Estimated by a model fitted to DFT

crystal  functional  remark  result
Fm-3m Co2MnSn(100) on Pnma SrHfO3(101)  estimated r2SCAN+rVV10  this method failed a lab check: work of separation  interface separation energy 2.26 J m⁻²
SiC2N4 (110)/CaF2 (110) stack  estimated r2SCAN+rVV10  -  interface separation energy 0.4 J m⁻²
Rh (111)/PdGe (011) stack  estimated r2SCAN+rVV10  -  interface separation energy 3.17 J m⁻²
Al (110)/ThN (100) stack  estimated r2SCAN+rVV10  -  interface separation energy 1.66 J m⁻²
C2/m CuAl(11-2) on Fddd SrN6(011)  estimated r2SCAN+rVV10  this method failed a lab check: work of separation  interface separation energy 0.76 J m⁻²
Ti2InN (10-10)/W2C (101) stack  estimated r2SCAN+rVV10  -  interface separation energy 2.57 J m⁻²
Fm-3m Cu(100) on R-3m CaGa2As2(10-14)  estimated r2SCAN+rVV10  this method failed a lab check: work of separation  interface separation energy 1.59 J m⁻²
Al(001) on PtCoO2(01−12) (delafossite structure)  estimated r2SCAN+rVV10  this method has passed no lab check, and failed one on pairs that react  work of interfacial separation per unit area 2.95 J m⁻²
Im-3m W(111) on P-3c1 Mg4Ta2O9(0001)  estimated r2SCAN+rVV10  this method failed a lab check: work of separation  interface separation energy 1.22 J m⁻²
Hf (10-11)/CuScO2 (10-10) stack  estimated r2SCAN+rVV10  this method failed a lab check: work of separation  interface separation energy 3.31 J m⁻²
TbN (100)/Rb2O (110) stack  estimated r2SCAN+rVV10  -  interface separation energy 0.8 J m⁻²
Imm2 Cu2SnTe3(010) on P4/mbm Hf3Si2(100)  estimated r2SCAN+rVV10  -  interface separation energy 2.04 J m⁻²
Sr2SnS4 (100)/t-ZrO2 (001) stack  estimated r2SCAN+rVV10  -  interface separation energy 0.57 J m⁻²
TaMoN (001)/HoMg (100) stack  estimated r2SCAN+rVV10  -  interface separation energy 2.17 J m⁻²
ErMg (110)/Cu3Al (100) stack  estimated r2SCAN+rVV10  -  interface separation energy 2.78 J m⁻²
Y5Si3 (0001)/Nb2GaC (0001) stack  estimated r2SCAN+rVV10  -  interface separation energy 3.65 J m⁻²